Properties predicted by machine learning for possibly hypothetical materials (not first-principles results)

compound & functional & remark & threshold voltage shift [V] \\
\hline
amorphous SiO$_{2}$/HfO$_{2}$ interface modified by an oxide layer of 75 at.% Sm and 25 at.% Al on a cation basis & ML-r2SCAN meta-GGA & a learned potential made the glass; this method failed a lab check; the HfO2 is largely crystalline & -0.39 \\
amorphous SiO$_{2}$/HfO$_{2}$ interface modified by an oxide layer of 75 at.% Pr and 25 at.% Tc on a cation basis & ML-r2SCAN meta-GGA & a learned potential made the glass; this method failed a lab check; the HfO2 is largely crystalline & -0.49 \\